Surrogate-model predictions for materials that may not exist

ML-HSE06 with spin–orbit coupling run on In0.4375Ga0.5625As/GaAs0.1875Sb0.8125 on InP(001) (remark: this method failed a lab check) finished: valence band offset ΔEv (positive if lower in GaAs0.1875Sb0.8125) = -0.66 eV
ML-HSE06 with spin–orbit coupling run on junction between Ge and In0.125Ga0.875As0.75P0.25 (substrate: Ge(001)) (remark: this method failed a lab check) finished: valence band offset ΔEv (positive if lower in In0.125Ga0.875As0.75P0.25) = 0.60 eV
ML-HSE06 with spin–orbit coupling run on In0.125Al0.875As/Al0.25Ga0.75Sb on InP(001) (remark: this method failed a lab check) finished: valence band offset ΔEv (positive if lower in Al0.25Ga0.75Sb) = -1.13 eV
ML-HSE06 with spin–orbit coupling run on junction between In0.25Al0.75P and In0.5625Al0.4375As (substrate: GaAs(001)) (remark: this method failed a lab check) finished: valence band offset ΔEv (positive if lower in In0.5625Al0.4375As) = -0.77 eV
ML-HSE06 with spin–orbit coupling run on junction between Al0.5Ga0.5As0.4375Sb0.5625 and InAs0.8125P0.1875 (substrate: GaSb(001)) (remark: this method failed a lab check) finished: valence band offset ΔEv (positive if lower in InAs0.8125P0.1875) = 0.31 eV
ML-HSE06 with spin–orbit coupling run on In0.6875Al0.3125As0.875Sb0.125/Hg0.1875Zn0.5Mg0.3125S0.1875Te0.8125 on InAs0.8125Sb0.1875(110) (remark: this method failed a lab check) finished: valence band offset ΔEv (positive if lower in Hg0.1875Zn0.5Mg0.3125S0.1875Te0.8125) = 0.37 eV
ML-HSE06 with spin–orbit coupling run on junction between ZnSe and GaAs0.875Sb0.125 (substrate: InP(001)) (remark: this method failed a lab check) finished: valence band offset ΔEv (positive if lower in GaAs0.875Sb0.125) = -1.00 eV
ML-HSE06 with spin–orbit coupling run on InAs/In0.625Al0.375As0.5625Sb0.4375 on InAs(001) (remark: this method failed a lab check) finished: valence band offset ΔEv (positive if lower in In0.625Al0.375As0.5625Sb0.4375) = -0.20 eV
ML-HSE06 with spin–orbit coupling run on In0.9375Ga0.0625As/In0.9375Al0.0625As0.4375Sb0.5625 on AlSb(001) (remark: this method failed a lab check) finished: valence band offset ΔEv (positive if lower in In0.9375Al0.0625As0.4375Sb0.5625) = -0.40 eV
ML-HSE06 with spin–orbit coupling run on junction between In0.4375Ga0.5625As and In0.0625Al0.9375Sb (substrate: InP(110)) (remark: this method failed a lab check) finished: valence band offset ΔEv (positive if lower in In0.0625Al0.9375Sb) = -0.52 eV
ML-HSE06 with spin–orbit coupling run on junction between InAs0.125P0.875 and In0.4375Al0.5Ga0.0625As (substrate: InP(001)) (remark: this method failed a lab check) finished: valence band offset ΔEv (positive if lower in In0.4375Al0.5Ga0.0625As) = -0.11 eV
ML-HSE06 with spin–orbit coupling run on junction between GaAs and Al0.5Ga0.5P (substrate: AlP(110)) (remark: this method failed a lab check) finished: valence band offset ΔEv (positive if lower in Al0.5Ga0.5P) = 1.07 eV
ML-HSE06 with spin–orbit coupling run on Cd0.625Mg0.375Se0.875Te0.125/In0.9375Al0.0625As on GaSb(001) (remark: this method failed a lab check) finished: valence band offset ΔEv (positive if lower in In0.9375Al0.0625As) = -0.87 eV
ML-HSE06 with spin–orbit coupling run on junction between Al0.625Ga0.375As and In0.625Ga0.375As (substrate: InAs(001)) (remark: this method failed a lab check) finished: valence band offset ΔEv (positive if lower in In0.625Ga0.375As) = -0.10 eV
ML-HSE06 with spin–orbit coupling run on junction between In0.125Ga0.875As0.9375P0.0625 and GaP (substrate: GaAs0.875P0.125(110)) (remark: this method failed a lab check) finished: valence band offset ΔEv (positive if lower in GaP) = 0.44 eV
ML-HSE06 with spin–orbit coupling run on junction between Ge and Si0.8125Ge0.1875 (substrate: GaAs(001)) (remark: this method failed a lab check) finished: valence band offset ΔEv (positive if lower in Si0.8125Ge0.1875) = 0.51 eV